At the ML-r²SCAN with HSE06 band edges level, N at the O position in magnesium metasilicate [R-3] (under the most favorable growth conditions for the defect) (remark: further charges may be stable) shows a formation energy (EF = Eg/2) of 2.0 eV.
At the ML-r²SCAN with HSE06 band edges level, N on O's site in YVO4 [I41/a] (in the growth that favours it most) (remark: further charges may be stable) shows a formation energy (EF = Eg/2) of 2.8 eV.
According to ML-r²SCAN with HSE06 band edges, Se on P's site in Au3SnP7 [P21/m] (in the growth that favours it most) (remark: further charges may be stable) has a formation energy (EF = Eg/2) of 1.4 eV.
At the ML-r²SCAN with HSE06 band edges level, Al on Ti's site in Pb5Zr4TiO15 [Cm] (in the growth that favours it most) (remark: further charges may be stable) shows a formation energy (EF = Eg/2) of 0.0 eV.
At the ML-r²SCAN with HSE06 band edges level, Si at the Al position in Ag2AlBSe4 [I-4] (under the most favorable growth conditions for the defect) (remark: further charges may be stable) shows a formation energy (EF = Eg/2) of 1.1 eV.
According to ML-r²SCAN+rVV10 with HSE06 band edges, interstitial W in Cu2WS4 [P-42m] (in the growth that favours it most) (remark: further charges may be stable) has a formation energy (EF = Eg/2) of 5.7 eV.
At the ML-r²SCAN with HSE06 band edges level, Se on Te's site in IrGeTe [P21/c] (in the growth that favours it most) (remark: further charges may be stable) shows a formation energy (EF = Eg/2) of 0.2 eV.
At the ML-r²SCAN+rVV10 with HSE06 band edges level, the B interstitial in gallium(II) sulfide [R3m] (under the most favorable growth conditions for the defect) (remark: further charges may be stable) shows a formation energy (EF = Eg/2) of 3.7 eV.
At the ML-r²SCAN+rVV10 with HSE06 band edges level, an As monovacancy in Al4AsP3 [Amm2] (under the most favorable growth conditions for the defect) (remark: further charges may be stable) shows a formation energy (EF = Eg/2) of 2.8 eV.
At the ML-r²SCAN with HSE06 band edges level, a Ca-on-Be antisite defect in CaBeO2 [Pna21] (under the most favorable growth conditions for the defect) (remark: further charges may be stable) shows a formation energy (EF = Eg/2) of 1.9 eV.
According to an ML model of the study of a defect (r²SCAN, against HSE06's band edges, with one trapped carrier's self-interaction removed), Mn at the Li position in Li2NbO2N [C2/c] (remark: further charges may be stable) has a ΔEf of the defect at midgap under optimal growth conditions for its formation of -0.9 eV.
According to an ML model of the study of a defect (r²SCAN+rVV10, against HSE06's band edges), Al on As's site in Sb3AsS6 [Pmc21] (remark: further charges may be stable) has a ΔEf of the defect at midgap under optimal growth conditions for its formation of 0.4 eV.